* amorphous Se0.95W0.04Ba0.01: ML-r2SCAN meta-GGA (remark: a learned potential made the glass) static relative permittivity ε_r 9
* amorphous Zr0.5Ta0.34Hf0.08Sr0.08O2.09: ML-r2SCAN meta-GGA (remark: a learned potential made the glass) static relative permittivity ε_r 21
* amorphous Al0.86Hf0.14O1.57: ML-r2SCAN meta-GGA (remark: a learned potential made the glass) static relative permittivity ε_r 10
* amorphous Si36Zr34La30 oxide: ML-r2SCAN meta-GGA (remark: a learned potential made the glass) static relative permittivity ε_r 16